Wherever a method is named below, the value is a machine-learned estimate of what it would give, not a calculation or measurement. Some random noise has been added.

The surrogate HSE06 functional places the total association energy (energy released when the vacancy and all dopants come together, all species neutral) for a vacancy whose nearest neighbours include two B and two Te in Si-I at 7.3 eV.
The surrogate r2SCAN work of separation after relaxation for Au(111) on TaSi<sub>2</sub>(11-21) (C40 structure) with 3.5e14 atoms/cm² of boron where the two meet (remark: not checked against measurements) is 2.2 J m⁻².
For a Se–Re defect pair (Se_Ge–Re_Si) in zinc-blende SiGe (F-43m, ordered arrangement of the alloy atoms), the surrogate HSE06 pair binding energy for neutral pair from neutral constituents (positive = bound) is 1.9 eV.
The surrogate r2SCAN number for the segregation energy (final minus initial energy as the dopant leaves the semiconductor interior for the best interface site) of the Pt<sub>2</sub>Ge (Fe2P type)/Si(001) interface with the B_i defect (remark: an idealized interface) is -3.5 eV.
For the association energy (> 0 is attractive) for neutral pair from neutral constituents of the Li_{Cu}-Zr_{i} complex in cuprite dicopper oxide, surrogate HSE06 yields 0.87 eV.
Going by surrogate r2SCAN, the segregation energy (energy change on moving the dopant from inside the semiconductor to its most stable interface site) for carbon at an interstitial site at the plane of contact between Zr<sub>5</sub>Ge<sub>3</sub> and Si(111) (remark: an idealized interface) should be -2.5 eV.
Estimated interstitial binding energy (relative to the existing neutral cluster and a distant neutral interstitial, positive if bound) for a monovacancy with one Te substituted in its first shell in diamond-cubic Ge (Fd-3m) after capturing an extra iron atom between lattice sites (surrogate HSE06): about 3.4 eV.
Property: impurity-modified work of separation; system: LaScO<sub>3</sub>(100) (orthorhombic perovskite structure) covered first with hydrogen impurities at 6.6e14 cm⁻² and then with AgMg(110) (remark: not checked against measurements); surrogate r2SCAN value: about 1.2 J m⁻².
Checked the surrogate HSE06 Eb (neutral defects, energy cost of separating the pair) for the H–Ta complex (Hᵢ–Ta_Al) in B3 AlAs and got about 1.7 eV.
